Learned estimates of DFT results for known or invented materials (not calculations):

Calculations on Sn₇Mn₄O₁₅ (No. 14) with ML-r2SCAN+U yield a lead of parallel spins over the best other order of -14 meV per magnetic atom. With ML-r2SCAN+U+rVV10, we obtain for NiMnTi2O6 (R3) a lead of parallel spins over the best other order of -8 meV per magnetic atom. With ML-r2SCAN+U, we obtain for SrYNiF₇ (No. 186) a lead of parallel spins over the best other order of 0 meV per magnetic atom. With ML-r2SCAN+U, we obtain for Lu₂FeGaO₆ (No. 14) a lead of parallel spins over the best other order of -13 meV per magnetic atom. Calculations on Y₇Cr₈TaO₃₂ (No. 82) with ML-r2SCANh yield a lead of parallel spins over the best other order of 3 meV per magnetic atom. With ML-r2SCAN, we obtain for Zr₁₂TaNb₈V (No. 38) a lead of parallel spins over the best other order of -21 meV per magnetic atom. Calculations on SrFe₃S₄ (No. 13) with ML-r2SCAN yield a lead of parallel spins over the best other order of -192 meV per magnetic atom. Calculations on Li3Ni4As2O13 (P21) with ML-r2SCAN+U yield a lead of parallel spins over the best other order of -3 meV per magnetic atom. Calculations on LaMn₂Al₃Si₅ (No. 63) with ML-r2SCAN yield a lead of parallel spins over the best other order of -24 meV per magnetic atom. With ML-r2SCAN, we obtain for Zn₅Cr₃Ge₄PdRu₆ (No. 2) a lead of parallel spins over the best other order of -80 meV per magnetic atom. With ML-r2SCAN+U, we obtain for SrV₂O₆ (No. 12) a lead of parallel spins over the best other order of -2 meV per magnetic atom. Calculations on MgVB4 (P6/mmm) with ML-r2SCAN yield a lead of parallel spins over the best other order of -15 meV per magnetic atom.